Estimated by a model fitted to DFT

Calculations on a Ti9Se2 (010) [Pbam]/barium hexafluoronickelate(IV) (10-10) [R-3m] stack with estimated r²SCAN+rVV10 (remark: this method failed a lab check: work of separation) yield a separation work of 4.1 J/m^2.
With estimated r²SCAN+rVV10, we obtain for a V8N (100) [P4_2/mnm]/copper gallium telluride (110) [I-42d] stack (remark: this method failed a lab check: work of separation) a separation work of 2.7 J/m^2.
Calculations on a tantalum arsenide (103) [I4_1md]/tantalum diboride (10-11) [P6/mmm] stack with estimated r²SCAN+rVV10 yield a separation work of 1.8 J/m^2.
Calculations on a copper (111) [Fm-3m]/Gd3NbO7 (111) [Cmcm] stack with estimated r²SCAN+rVV10 (remark: this method failed a lab check: work of separation) yield a separation work of 1.1 J/m^2.
With estimated r²SCAN+rVV10, we obtain for a HfW2 (111) [Fd-3m]/strontium orthovanadate (0001) [R-3m] stack (remark: this method failed a lab check: work of separation) a separation work of 2 J/m^2.
With estimated r²SCAN+rVV10, we obtain for a scandium monotelluride (10-11) [P6_3/mmc]/nickel monoboride (010) [Cmcm] stack a separation work of 2.3 J/m^2.
With estimated r²SCAN+rVV10, we obtain for Ibam Ti6Ge5(011) on Fm-3m Pt(111) a separation work of 4.9 J/m^2.
With estimated r²SCAN+rVV10, we obtain for a cobalt monosilicide (110) [P2_13]/technetium (10-10) [P6_3/mmc] stack a separation work of 4.3 J/m^2.
Calculations on P2/c ScNbO4(010) on C2/m HgCdO2(11-1) with estimated r²SCAN+rVV10 yield a separation work of 1.1 J/m^2.
With estimated r²SCAN+rVV10, we obtain for Cmcm CrB(111) on P-62m SrP(10-10) (remark: this method failed a lab check: work of separation) a separation work of 2.2 J/m^2.
With estimated r²SCAN+rVV10, we obtain for I4/mcm Zr2Ni(110) on Fm-3m Ir(111) a separation work of 5.8 J/m^2.
Calculations on Fm-3m Pd(111) on I-42d AgGaSe2(101) with estimated r²SCAN+rVV10 (remark: this method failed a lab check: work of separation) yield a separation work of 1.8 J/m^2.